At the ML-r²SCAN level, monoclinic Li₃LuCl₆ (space group C2) shows an optical dielectric constant of 2.87.

At the ML-r2SCAN and r2SCAN+rVV10 level, monoclinic C₃H₆N₄O (space group P2₁/c) shows an optical dielectric constant of 2.67.